# Surrogate-model predictions (not calculations)

We ran ML-r2SCAN+rVV10 on CdIn₄I₆ (P4/mnc) (remark: without LO-TO splitting) and found that its highest Γ-point phonon frequency is 151 cm⁻¹.
When the Zn₀.₇₅Mg₀.₂₅Se/InP₀.₈₇₅Sb₀.₁₂₅ interface grown on GaAs(001) is calculated with ML-HSE06 + spin-orbit coupling (remark: this method failed a lab check), the valence band offset (Zn₀.₇₅Mg₀.₂₅Se relative to InP₀.₈₇₅Sb₀.₁₂₅) is -1.18 eV.
We ran ML-DFT-HSE06 on S_{As} in zinc germanium diarsenide (I4̄2d) (remark: further charges may be stable) and found that its (0/+) donor level above the valence band is 1.00 eV.
When Bi_{S} in Al₄SnS₇ (Pmn2₁) is calculated with an ML model of the study of a defect (r2SCAN, against HSE06's band edges, with one trapped carrier's self-interaction removed) (remark: further charges may be stable), the energy of formation of the defect with the Fermi energy at the gap centre, in the growth limit that favours it is 1.71 eV.
We ran ML-r2SCAN+rVV10 with HSE06 band edges on Im-3m Cr(110) on I4/mcm SrS2(001) (remark: this method failed a lab check) and found that its n-type Schottky barrier height is 1.62 eV.
When WC-terminated W₂C(110) covered by Rh(111) is calculated with ML-r2SCAN+rVV10 (remark: this method failed a lab check), the work of separation is 4.89 J/m².
When In on Cd's site in HgCd2Te2S (Cmc21) is calculated with ML-r2SCAN+rVV10 with HSE06 band edges (remark: further charges may be stable), the (0/+) donor level above the valence band is 1.12 eV.
We ran ML-DFT-r2SCAN on a dilute Ga impurity in aluminium (Fm3̄m) and found that its dissolution energy from the elemental solute is 0.30 eV.
We ran ML-DFT-r2SCAN on Ac₂Hg₃O₆ (C2/m) and found that its average electron effective mass is 0.72 mₑ.
We ran an ML model of the study of adsorption in HSE06 (starting from r2SCAN's structures) on La₆Tb₆Mg₇In₃Ga(010) surface (Cm) and found that its E_ads of CO (HSE06) is -2.60 eV.
When the (10-1) surface of MnIn2Th2S6 (C2/m) (from the bulk band edges) is calculated with ML-DFT-r2SCAN, the valence band maximum below the vacuum level is 4.75 eV.
When amorphous Ga9Te73Se18 is calculated with ML-r2SCAN+rVV10 (remark: a learned potential made the glass), the formation energy is -0.01 eV per atom.
When CdF₂·2H₂O (C222₁) is calculated with ML-r2SCAN+rVV10, the formation enthalpy is -1.54 eV per atom.
We ran ML-r2SCAN+rVV10 with HSE06 band edges on Vac_{Be} in Ba₂BeTe₃ (Cmc2₁) (growth conditions giving the lowest defect formation energy) (remark: further charges may be stable) and found that its defect formation energy at mid-gap is 0.29 eV.
When the BN(0001) [P6₃/mmc]/InGaP₂(112) [P4̄m2] [zincblende (110)] heterointerface is calculated with ML-r2SCAN+rVV10 with HSE06 band edges, the valence band offset (BN relative to InGaP₂) is -1.37 eV.
We ran ML-DFT-r2SCAN on MoAl₃ (C2/m) and found that its formation enthalpy is -0.31 eV per atom.